Calculated results with some random noise added

Compound & System & Theory & Remark & Reaction energy gain for In_Hf(+1) + La_Hf(+1) → In_Hf–La_Hf(+2) [eV] \\
\hline
monoclinic HfO2 & In_Hf-La_Hf pair & approximate HSE06 & the host may rearrange around In_Hf–La_Hf(+2); the host may rearrange around In_Hf(+1); the host may rearrange around La_Hf(+1) & 0.8 \\